Within ML-r2SCAN, ScNi4Be8 (I4/mmm, No. 139) is found to have a formation energy per atom of -0.35 eV per atom. Within ML-r2SCAN, NbAlZn5 (P4/mmm, No. 123) is found to have a Drude plasma energy ħΩ_p of 4.91 eV. Within ML-r2SCAN, K3Ca2AuO6 (C2/m, No. 12) is found to have an electron band mass of 3.1 m_0. The (0001) surface of RbAgZn (P-3m1) was studied in ML-LDA, where its surface energy σ equals 0.17 J/m². TaMn31 (Fm-3m, No. 225) was studied in ML-r2SCAN, where its G equals 59 GPa. a Sr6BaZr(PO3)6(11-20) slab (R-3, No. 148) (from the bulk band edges) was studied in ML-r2SCAN, where its ionization potential equals 3.61 eV. trigonal BaMg2Bi2 (0001) grown on cubic CdTe (110) was studied in ML-r2SCAN+rVV10 (remark: this method failed a lab check), where its W_sep equals 0.54 J/m². The (110) surface of CrRh7 (Fm-3m) was studied in ML-r2SCAN, where its WF equals 4.53 eV. Within ML-r2SCAN+rVV10, amorphous Ir58Y23Sr19 oxide (remark: a learned potential made the glass) is found to have a Young's modulus of elasticity of 77 GPa. a Sm2TlSe(100) slab (Fm-3m, No. 225) was studied in ML-r2SCAN, where its WF equals 3.46 eV. Nitrogen at the oxygen position (N_O) in LiSrSiO3(OH) (P21, No. 4) was studied in ML-DD-RSH-CAM (remark: further charges may be stable), where its (-/0) thermodynamic transition level above the valence band edge equals 4.39 eV. Na2Ti2AlIn4FeO14 (P1) was studied in ML-r2SCAN+U (remark: without LO-TO splitting), where its highest Γ-point phonon frequency equals 756 cm^-1. Hf4Po3TeO16 (C2/c, No. 15) was studied in ML-r2SCAN, where its ε_elec from r2SCAN equals 5.64. Within ML-r2SCAN, Ti4Pt3Ge (Pm, No. 6) is found to have a G of 61 GPa. Na2HfTe3 (R-3) (at 300 K) was studied in ML-r2SCAN+rVV10, where its lattice thermal conductivity κl in the absence of isotopic disorder equals 1.12 W m-1 K-1. V2ZnSiS4 (I-42m) was studied in ML-HSE06, where its predicted band gap Eg equals 1.31 eV. a-Al0.54Ga0.46O0.614N0.59 was studied in ML-r2SCAN+rVV10 (remark: a learned potential made the glass), where its Young's modulus of elasticity equals 163 GPa. CuGaCrO4 (Immm, No. 71) was studied in ML-r2SCAN+U and HSE06, where its static εr equals 13.7. Within ML-RPBE, the (001) surface of AgGe2As3 (Cc) is found to have a DFT-RPBE adsorption energy E_ads of H of -0.28 eV. Within ML-r2SCAN+rVV10, the (11-20) surface of Bi3InO6 (R-3) is found to have a surface energy σ of 0.50 J/m². K2PbSb2 (C2/m, No. 12) was studied in ML-r2SCAN+rVV10, where its formation energy per atom equals -0.45 eV per atom. pyroxene LiGe2VO6 was studied in ML-r2SCAN+U, where its effective mass of holes equals 21.1 m_0. Within ML-r2SCAN, ZrTi5C6 (C2/m, No. 12) is found to have a K0 of 255 GPa. Within ML-r2SCAN, an AlWO5(211) slab (P4/nmm, No. 129) is found to have a F adsorption energy (r2SCAN) of 0.56 eV. Within ML-r2SCAN, a-(ZnO)0.636(Ga2O3)0.299(SiO2)0.065 (remark: a learned potential made the glass) is found to have a static k value of 11.5. IrS2 (P-1) was studied in ML-HSE06, where its predicted band gap Eg equals 0.79 eV. Within ML-r2SCAN, KRb5MgTi4O12 (P21) (temperature: 300) is found to have a r2SCAN-BTE orientationally averaged lattice thermal conductivity at room temperature in the isotopically pure limit of 0.75 W m-1 K-1. Sc2Rh5P2 (P4/mmm, No. 123) was studied in ML-r2SCAN+rVV10, where its formation energy per atom equals -1.05 eV per atom. Within ML-r2SCAN+rVV10, a-Sn12Si13Se40S35 (at.%) (remark: a learned potential made the glass) is found to have a Young's modulus of elasticity of 14.7 GPa. Within ML-r2SCAN, PbSn2O4 (I4/mmm, No. 139) is found to have a predicted band gap Eg of 0.00 eV. A dilute In dopant in metallic silver (Ag) was studied in ML-r2SCAN, where its solution energy E_sol (elemental solute reference) equals -0.28 eV. Within ML-r2SCAN+rVV10, the PdBi2/single-layer SnSe2 contact is found to have an unrelaxed W_sep of 0.54 J/m².